Ta0.83Nb0.12Sn0.05O2.475 glass by ML-r2SCAN meta-GGA (remark: a learned potential made the glass) → static dielectric constant 19
amorphous Co63Si26Hf11 oxide by ML-r2SCAN meta-GGA (remark: a learned potential made the glass) → static dielectric constant 11
La0.7W0.19B0.11OxNy glass (N/(N+O) = 0.27) by ML-r2SCAN meta-GGA (remark: a learned potential made the glass) → static dielectric constant 23
Si0.53Al0.44Ta0.03O1.795 glass by ML-r2SCAN meta-GGA (remark: a learned potential made the glass) → static dielectric constant 5.5
amorphous Al68Si32 oxynitride with 55% N by ML-r2SCAN meta-GGA (remark: a learned potential made the glass) → static dielectric constant 9
amorphous Ge61Te22Se17 by ML-r2SCAN meta-GGA (remark: a learned potential made the glass) → static dielectric constant 25
La0.64Ti0.25Zr0.08Hf0.03O1.68 glass by ML-r2SCAN meta-GGA (remark: a learned potential made the glass) → static dielectric constant 25
amorphous (ZnO)0.59(SnO2)0.27(SiO2)0.14 by ML-r2SCAN meta-GGA (remark: a learned potential made the glass) → static dielectric constant 12
Ta0.57Hf0.19Si0.16Al0.08O2.245 glass by ML-r2SCAN meta-GGA (remark: a learned potential made the glass) → static dielectric constant 14
Hf0.42B0.32Si0.18K0.08O1.72 glass by ML-r2SCAN meta-GGA (remark: a learned potential made the glass) → static dielectric constant 9
Al0.55Y0.29Hf0.16OxNy glass (N/(N+O) = 0.24) by ML-r2SCAN meta-GGA (remark: a learned potential made the glass) → static dielectric constant 14
Si0.29Hf0.28Mg0.22Zr0.21O1.78 glass by ML-r2SCAN meta-GGA (remark: a learned potential made the glass) → static dielectric constant 13